Values estimated by a neural network:

According to ML-r2SCAN+U, Fe2Sc(AsO4)3 [C2/c] has a vibrational Helmholtz energy A_vib at 298 K of 50 meV atom⁻¹.
According to ML-r²SCAN, Cu2Zn3 [P-3m1] has a vibrational Helmholtz energy A_vib at 298 K of -31 meV atom⁻¹.
According to ML-r²SCAN, Ba2InTaO6 [P21/c] has a vibrational Helmholtz energy A_vib at 298 K of 14 meV atom⁻¹.
At the ML-r2SCAN+rVV10 level, CaSrAg2P2 [P-3m1] shows a vibrational Helmholtz energy A_vib at 298 K of -32 meV atom⁻¹.
According to ML-r²SCAN, NaNb2O4(PO4) [P212121] has a vibrational Helmholtz energy A_vib at 298 K of 52 meV atom⁻¹.
At the ML-r2SCAN+rVV10 level, MnC4N3H5Br2 [P-1] shows a vibrational Helmholtz energy A_vib at 298 K of 149 meV atom⁻¹.
According to ML-r²SCAN, V3AsC2 [P63/mmc] has a vibrational Helmholtz energy A_vib at 298 K of 41 meV atom⁻¹.
At the ML-r2SCAN+rVV10 level, Sr2NCl [R-3m] shows a vibrational Helmholtz energy A_vib at 298 K of -17 meV atom⁻¹.
At the ML-r²SCAN level, CaRuVO6 [P3] shows a vibrational Helmholtz energy A_vib at 298 K of 46 meV atom⁻¹.
According to ML-r²SCAN, Li6Ti2O7 [C2/c] has a vibrational Helmholtz energy A_vib at 298 K of 57 meV atom⁻¹.
According to ML-r²SCAN, Ba2LaAlSiGe4 [I4/mmm] has a vibrational Helmholtz energy A_vib at 298 K of -42 meV atom⁻¹.
At the ML-r²SCAN level, Rb4Li2AlGaF12 [R3m] shows a vibrational Helmholtz energy A_vib at 298 K of 8 meV atom⁻¹.
At the ML-r²SCAN level, YZn [Pm-3m] shows a vibrational Helmholtz energy A_vib at 298 K of -50 meV atom⁻¹.
At the ML-r2SCAN+rVV10 level, Rh2Sn3S3 [R-3] shows a vibrational Helmholtz energy A_vib at 298 K of -8 meV atom⁻¹.
According to ML-r²SCAN, Ca7CdNb16O32 [Cm] has a vibrational Helmholtz energy A_vib at 298 K of 42 meV atom⁻¹.
According to ML-r²SCAN, Ba2Sr2SnGe [Cc] has a vibrational Helmholtz energy A_vib at 298 K of -76 meV atom⁻¹.
At the ML-r2SCAN+rVV10 level, CoNiSb8Ir4 [P4mm] shows a vibrational Helmholtz energy A_vib at 298 K of -32 meV atom⁻¹.
According to ML-r²SCAN, LaPdGa3Ge [I4mm] has a vibrational Helmholtz energy A_vib at 298 K of -41 meV atom⁻¹.
At the ML-r2SCAN+rVV10 level, Ca3SnTe4 [P4/mmm] shows a vibrational Helmholtz energy A_vib at 298 K of -54 meV atom⁻¹.
At the ML-r²SCAN level, SrCa3PtO6 [P-6m2] shows a vibrational Helmholtz energy A_vib at 298 K of 27 meV atom⁻¹.
According to ML-r²SCAN, Zn9Se11 [P63/m] has a vibrational Helmholtz energy A_vib at 298 K of -37 meV atom⁻¹.
At the ML-r²SCAN level, HgB6Te9Se3 [Cmcm] shows a vibrational Helmholtz energy A_vib at 298 K of -10 meV atom⁻¹.
At the ML-r²SCAN level, Ba2Cu2HfTe5 [C2/m] shows a vibrational Helmholtz energy A_vib at 298 K of -65 meV atom⁻¹.
At the ML-r²SCAN level, CaInO(GaO3) [Pnma] shows a vibrational Helmholtz energy A_vib at 298 K of 37 meV atom⁻¹.